Surrogate-model predictions

fluorite CaF2, Na_Ca-P_Ca pair | surrogate HSE06 | energy lowering upon pairing, Na_Ca(-1) + P_Ca(+1) → Na_Ca–P_Ca(0): 0.57 eV
wurtzite BeO, Li_Be-Ti_Be complex | ML-HSE06 (remark: shallow levels aren't counted) | energy of the +1/0 transition below the conduction band bottom: 4.98 eV
HfO2, interstitial In atoms in the +3 charge state, monoclinic | ML-estimated r2SCAN | migration barrier: 2.51 eV
α-Al2O3, Be on Al's site next to Hf on Al's site | estimated HSE06 | energy lowering upon pairing, Be_Al(0) + Hf_Al(+1) → Be_Al–Hf_Al(+1): 0.4 eV
wurtzite ZnO in P63mc, P on Zn's site next to interstitial Zn | ML-estimated HSE06 | binding energy of the pair in charge state +3: -0.42 eV
diamond cubic Si, substitutional potassium on the silicon sublattice beside substitutional germanium on the silicon sublattice | ML-HSE06 (remark: shallow levels aren't counted) | position of the 0/-1 level above the VBM: 0.69 eV
cubic Y2O3, Ge_Y-In_Y complex | ML-estimated HSE06 (remark: shallow levels aren't counted) | location of ε(+1/-1) above the valence band edge: 3.71 eV
HfZrO4 in Pc, substitutional Ge on the Hf site as a nearest neighbour of N substituting for O, an ordered alloy | estimated HSE06 | complex binding energy, Ge_Hf(0) + N_O(+1) → Ge_Hf–N_O(+1): 1.07 eV
ceria (CeO2) in Fm-3m, nearest-neighbor pair of a F atom at an interstitial site and Zn at a Ce site | estimated HSE06 | binding energy of the -3 complex: 0.32 eV
Cu2O in Pn-3m, migration of interstitial Fe, cuprite, charge +3 | ML-estimated r2SCAN | rate-limiting migration barrier: 0.55 eV
hexagonal BN, La substituting for B paired with a vacant N site | estimated HSE06 (remark: shallow levels aren't counted) | +1/0 thermodynamic level (from VBM): 2.97 eV
monoclinic ZrO2, Mo on the Zr sublattice immediately neighbouring Ba at a site normally held by Zr | ML-HSE06 (remark: shallow levels aren't counted) | -1/-2 level, VBM-referenced: 3.71 eV
cubic GaSb, Ga on Sb's site next to Li on Ga's site | ML-estimated HSE06 | binding energy with pair and constituents neutral: 0.52 eV
rock-salt MgO, complex of an In atom occupying a Mg site and Sn in place of one Mg atom | surrogate HSE06 (remark: shallow levels aren't counted) | transition level above valence band (+3/+1): 4.06 eV
InGaZnO4 in P2/m, Mg atom occupying an In site paired with Sn replacing an In atom, an ordered alloy | ML-estimated HSE06 | fixed-charge binding energy (q = 0): 0.36 eV
litharge-type SnO, C at a site normally held by Sn adjacent to one Co atom in an interstitial position | ML-estimated HSE06 | Fermi-level-dependent binding energy at the conduction band's bottom: 0.95 eV
germanium, P on Ge's site next to Pd on Ge's site | ML-predicted HSE06 (remark: shallow levels aren't counted) | position of the 0/-1 level above the VBM: 0.41 eV
YF3 in Pnma, Cr interstitial in the +2 charge state, orthorhombic | surrogate r2SCAN | migration barrier: 1.56 eV
WSe2 in P63/mmc, silicon migration by the interstitial mechanism, bulk 2H, charge +2 | surrogate r2SCAN | migration energy: 1.33 eV
tetragonal SrTiO3 in I4/mcm, nearest-neighbour configuration of the N_O substitutional defect and Al on the Ti sublattice | surrogate HSE06 (remark: shallow levels aren't counted) | +3/+1 thermodynamic level (from VBM): 1.68 eV
4H-SiC in P63mc, boron substituting for silicon next to magnesium substituting for silicon | ML-HSE06 (remark: shallow levels aren't counted) | location of ε(+1/0) above the valence band edge: 0.13 eV
orthorhombic Si2N2O, interstitial Sn atoms, q = +2 | ML-estimated HSE06 | migration energy: 0.91 eV
TaN, Mo_N with a neighbouring V_N, WC-type | estimated r2SCAN | migration barrier: 4.9 eV
rhombohedral LaAlO3 in R-3c, K substituting for Al immediately neighbouring Ba at a site normally held by La | ML-predicted HSE06 | equilibrium binding energy at the conduction band's bottom: -0.08 eV